Values estimated by a neural network for known or invented materials

ML-r2SCAN+rVV10 with HSE06 band edges gives the ferric oxide (01-12)/zinc oxide (0001)B heterointerface, lattice match 2 a valence band lineup (film measured from the substrate) of 0.31 eV.
ML-r²SCAN gives amorphous Al59Si29Ti12 oxide (remark: a learned potential made the glass) a per-atom formation energy of -3.06 eV per atom.
ML-r²SCAN gives the neutral V_O defect in SrRuO3 in #194 (O-rich) an E_form of 3.39 eV.
ML-r2SCAN+U and HSE06 predicts that Sr2Li6RuIO9 in #9 has a static dielectric constant κ of 12.7.